Estimates, from a fitted model

# ML-estimated band-gap energy [eV]; ML-estimated shear modulus [gigapascals]; ML-estimated characteristic Debye temperature [K]
Cs2Te0.4Ge0.6Cl6 2.98 6.4 140
LiSrVO4 3.55 35.2 420
K0.1Rb1.9GeH6 3.25 8.6 230
Cs2TiLi2S4 3.09 11.5 210
AgAlGeS4 3.08 20.2 270
NiMn(IrO3)2 0.73 66 380
Zn0.4Ga2Mg0.6O4 (space group Fd-3m) 4.89 89 590
MnZn4Ag6Se8 1.34 18.3 190
K2Pd 1.76 5.7 150
Tl6Cu(SeO5)2 2.31 13.3 170
HfS1.15Se0.85 1.62 26.0 210
Si0.97P0.03 (space group Fd-3m) 1.11 59 600
LaMgS0.75Se0.25O 3.10 51 360
Nd0.7La0.3N5Si3 4.43 101 660
Cs6Zn3B4O12 (space group P-1) 4.57 14.4 220
EuFeMo3O12 (space group P-1) 2.50 31.1 340
HoZnAsO 1.88 42.5 300
BeSb2Si 1.17 42.5 340
Mn0.02Cu0.98WO4 2.33 58 370
Cs2La0.01AgBi0.99Br6 2.14 8.9 140
Tl1.8K0.2Hg3Te4 0.94 10.7 110
NaMn6Br6 2.56 10.8 180
BaAl2H2C4O7 4.82 25.6 390
GdYSe3 1.51 30.5 240